Crystal & Symmetry & System & Theory & Remark & Energy of defect formation with the Fermi level at the gap centre [eV] \\
\hline
Ga7CoO12 & P-1 & interstitial O, in the growth that favours it most & ML-r2SCAN with HSE06 band edges & further charges may be stable & 3.37 \\